Estimates for ideal, clean interfaces

We ran ML-r2SCAN+rVV10 on face-centered cubic Ag(100)/cubic PbS(100) (remark: this method failed a lab check: work of separation) and found that its ideal work of separation (W_sep) is 0.96 J m⁻².
We ran ML-r2SCAN+rVV10 on a Pd(001) coating on diamond-structured C(110) (remark: this method failed its lab check) and found that its separation work is 4 J m⁻².
We ran ML-r2SCAN+rVV10 on tetragonal ZrH2(101)/face-centered cubic Au(110) and found that its ideal work of separation (W_sep) is 2.54 J m⁻².
We ran ML-r2SCAN+rVV10 on tetragonal ZrH2(101)/tetragonal MoSi2(110) and found that its ideal work of separation (W_sep) is 2.89 J m⁻².
We ran ML-r2SCAN+rVV10 on P42/mnm IrO2(100) on Pm-3m MgPd(111) and found that its ideal work of separation (W_sep) is 2.61 J m⁻².
We ran ML-r2SCAN+rVV10 on orthorhombic RuB2(100)/L21 Co2MnGe(111) and found that its ideal work of separation (W_sep) is 4.35 J m⁻².
When I4/mmm NbGa3(101) on P-62m Pd2Si(10-10) is calculated with ML-r2SCAN+rVV10, the ideal work of separation (W_sep) is 3.1 J m⁻².
We ran ML-r2SCAN+rVV10 on hexagonal MoC(10-10)/hexagonal SrAgP(10-12) (remark: this method failed a lab check: work of separation) and found that its ideal work of separation (W_sep) is 2.02 J m⁻².
When orthorhombic LaAsTe(001)/B3 BeTe(100) is calculated with ML-r2SCAN+rVV10, the ideal work of separation (W_sep) is 0.93 J m⁻².
When an AgMg(110) coating on LaAlO3(10−10) is calculated with ML-r2SCAN+rVV10 (remark: this method failed a lab check: a work of adhesion's change between two substrates), the separation work is 0.94 J m⁻².
We ran ML-r2SCAN+rVV10 on tetragonal Pd4S(100)/chalcopyrite MgGeP2(100) (remark: this method failed a lab check: work of separation) and found that its ideal work of separation (W_sep) is 2.7 J m⁻².
We ran ML-r2SCAN+rVV10 on trigonal TiTe2(0001)/C49 ZrSi2(001) and found that its ideal work of separation (W_sep) is 0.64 J m⁻².